Machine-learning estimates, not calculations

[ML-predicted r²SCAN+rVV10] Cr3C2(001)/PtSi(011): work per unit area to separate the interface into two free surfaces = 3.44 J/m^2